Estimates, from a fitted model

Regarding Gd0.2Yb0.8VO4, its ML-estimated highest optical phonon frequency is 943 cm⁻¹.